Surrogate-model predictions

[ML-DFT (r2SCAN)] SiC (space group F-43m), Hf migration by the vacancy mechanism, 3C, on C's site, paired with a vacancy of C, charge -1: migration barrier = 4.86 eV
[ML-estimated DFT (r2SCAN)] AlN (space group P63mc), Si migration by the interstitial mechanism, wurtzite, charge +2: migration barrier = 1.35 eV
[estimated DFT (r2SCAN)] fcc iridium (space group Fm-3m, cubic), diffusion of the Hf_Ir-Va_Ir complex: migration barrier = 2.56 eV
[ML-predicted DFT (r2SCAN)] rutile tin(IV) oxide (space group P42/mnm, tetragonal), Br diffusing interstitially, charge state +1: migration barrier = 0.49 eV
[surrogate hybrid DFT (HSE06)] wurtzite beryllium monoxide (space group P63mc, hexagonal), S diffusing interstitially, charge state 0: migration barrier = 1.03 eV
[surrogate DFT (r2SCAN)] fcc nickel (space group Fm-3m, cubic), diffusion of the Se_Ni-Va_Ni complex: migration barrier = 1.23 eV
[surrogate DFT (r2SCAN)] ordered ferroelectric hafnium zirconate (space group Pc, monoclinic), P diffusing interstitially, charge state +3: migration barrier = 1.42 eV
[ML-predicted hybrid DFT (HSE06)] β-trisilicon tetranitride (space group P63/m, hexagonal), B diffusing interstitially, charge state +3: migration barrier = 0.78 eV
[ML-DFT (r2SCAN)] ZnO (space group P63mc), Cu migration by the interstitial mechanism, wurtzite, charge +2: migration barrier = 0.52 eV
[surrogate DFT (r2SCAN)] zinc-blende boron monoarsenide (space group F-43m, cubic), diffusion of the Zr_B-Va_B complex, charge state -1: migration barrier = 3.73 eV
[ML-predicted DFT (r2SCAN)] hexagonal lanthanum sesquioxide (space group P-3m1, trigonal), Ni diffusing interstitially, charge state +1: migration barrier = 0.65 eV
[ML-estimated DFT (r2SCAN)] θ-aluminum(III) oxide (space group C2/m, monoclinic), W diffusing interstitially, charge state +6: migration barrier = 2.7 eV
[ML-hybrid DFT (HSE06)] zinc-blende gallium monoarsenide (space group F-43m, cubic), O diffusing interstitially, charge state -2: migration barrier = 1.82 eV
[ML-estimated DFT (r2SCAN)] Rh (space group Fm-3m), F migration by the vacancy mechanism, fcc, on Rh's site, paired with a vacancy of Rh: migration barrier = 1.04 eV
[estimated hybrid DFT (HSE06)] ZrO2 (space group P21/c), Si migration by the vacancy mechanism, monoclinic, on O's site, paired with a vacancy of O, charge -2: migration barrier = 3.06 eV
[ML-DFT (r2SCAN)] TiO2 (space group I41/amd), Cu migration by the vacancy mechanism, anatase, on Ti's site, paired with a vacancy of Ti, charge -6: migration barrier = 2.02 eV